Machine-learning estimates, not calculations

With ML-predicted r2SCAN+rVV10, we obtain for CsAu(110) grown on Ca₂Nb₂O₇(110) a work of interfacial separation of 0.57 J/m2. Calculations on HfSiS(001) grown on Hf₂Te(100) with ML-predicted r2SCAN+rVV10 yield a work of interfacial separation of 1.18 J/m2. With ML-predicted r2SCAN+rVV10, we obtain for P312 SrGeTeO6(11-20) on P63/mmc Na3Sb(0001) a work of interfacial separation of 1.63 J/m2. With ML-predicted r2SCAN+rVV10, we obtain for P21/c Pt5Se4(001) on F-43m ScPdSb(110) (remark: this method failed a lab check: work of separation) a work of interfacial separation of 1.8 J/m2. Calculations on P63/mmc Zr(10-10) on P-3m1 MgI2(01-11) with ML-predicted r2SCAN+rVV10 (remark: this method failed a lab check: work of separation) yield a work of interfacial separation of 1.17 J/m2. Calculations on VTc(111) grown on YPt₃(111) with ML-predicted r2SCAN+rVV10 yield a work of interfacial separation of 3.92 J/m2. Calculations on Ru(101̄1) grown on hexagonal Co(101̄1) with ML-predicted r2SCAN+rVV10 yield a work of interfacial separation of 5.01 J/m2. Calculations on R3m RbIO3(11-20) on F-43m ScNiSb(110) with ML-predicted r2SCAN+rVV10 yield a work of interfacial separation of 2.71 J/m2. Calculations on W₂C(010) grown on VNi₃(112) with ML-predicted r2SCAN+rVV10 yield a work of interfacial separation of 4.97 J/m2. With ML-predicted r2SCAN+rVV10, we obtain for Tl(0001)/MoB(110) (remark: this method has passed no lab check, and failed one on pairs that react) a work of separation (WoS) of 1.58 J/m2. Calculations on CoAl(110)/ZnF₂(100) with ML-predicted r2SCAN+rVV10 (remark: this method has passed no lab check, and failed one on pairs that react) yield a work of separation (WoS) of 0.9 J/m2. With ML-predicted r2SCAN+rVV10, we obtain for In(101) grown on GaAs(100) (remark: this method failed a lab check: work of separation) a work of interfacial separation of 1.19 J/m2. Calculations on Pnma Cr3C2(001) on I-4 ZnAl2Se4(100) with ML-predicted r2SCAN+rVV10 (remark: this method failed a lab check: work of separation) yield a work of interfacial separation of 1.59 J/m2. With ML-predicted r2SCAN+rVV10, we obtain for CoSi₂(111) grown on W₂C(111) a work of interfacial separation of 4.12 J/m2. Calculations on Na(110) grown on Pb₂O₃(101̄) with ML-predicted r2SCAN+rVV10 (remark: this method failed a lab check: work of separation) yield a work of interfacial separation of 2.13 J/m2. Calculations on Cu(111) grown on Ir₃Ge₇(110) with ML-predicted r2SCAN+rVV10 yield a work of interfacial separation of 2.53 J/m2. With ML-predicted r2SCAN+rVV10, we obtain for TaP(001) grown on W₅Si₃(110) a work of interfacial separation of 5.33 J/m2. With ML-predicted r2SCAN+rVV10, we obtain for RbN₃(001) grown on BaS(100) a work of interfacial separation of 0.44 J/m2. Calculations on Ni₃B(010) grown on FeCo(110) with ML-predicted r2SCAN+rVV10 yield a work of interfacial separation of 4.41 J/m2. Calculations on Ba(110)/CaO(110) with ML-predicted r2SCAN+rVV10 (remark: this method failed a lab check: a work of adhesion's change between two substrates) yield a work of separation (WoS) of 1.11 J/m2. With ML-predicted r2SCAN+rVV10, we obtain for Co₂FeAl(110) grown on ScAs(100) a work of interfacial separation of 2.17 J/m2. With ML-predicted r2SCAN+rVV10, we obtain for Zr₂InN(0001) grown on TlBr(110) (remark: this method failed a lab check: work of separation) a work of interfacial separation of 1.63 J/m2. Calculations on Pd(001) on OsB2(110) (ruthenium diboride structure) with ML-predicted r2SCAN+rVV10 (remark: this method has passed no lab check, and failed one on pairs that react) yield a work of separation (WoS) of 4.09 J/m2. Calculations on WN(101̄2) grown on MoP(0001) with ML-predicted r2SCAN+rVV10 yield a work of interfacial separation of 5.8 J/m2. With ML-predicted r2SCAN+rVV10, we obtain for Pm-3m TiTc(110) on P-3m1 Ag2F(01-11) a work of interfacial separation of 2.83 J/m2. With ML-predicted r2SCAN+rVV10, we obtain for Pm-3m TbHg(100) on P63/mmc Nd(0001) a work of interfacial separation of 2.26 J/m2. With ML-predicted r2SCAN+rVV10, we obtain for Fm-3m PbS(100) on P63/mmc WS2(0001) a work of interfacial separation of 0.37 J/m2. With ML-predicted r2SCAN+rVV10, we obtain for Fm-3m Rh(111) on Cmcm InPO4(010) (remark: this method failed a lab check: work of separation) a work of interfacial separation of 1.11 J/m2. Calculations on Fm-3m Ac(111) on Pnma PdGe(011) with ML-predicted r2SCAN+rVV10 yield a work of interfacial separation of 2.55 J/m2. With ML-predicted r2SCAN+rVV10, we obtain for Fm-3m Ca(110) on Fm-3m Au(100) a work of interfacial separation of 2.61 J/m2. Calculations on Ga(010) on Al2O3(11−20) (corundum structure) with ML-predicted r2SCAN+rVV10 (remark: this method failed a lab check: a work of adhesion's change between two substrates) yield a work of separation (WoS) of 0.95 J/m2. With ML-predicted r2SCAN+rVV10, we obtain for YGa₂(112̄0) grown on Dy(0001) a work of interfacial separation of 2.41 J/m2.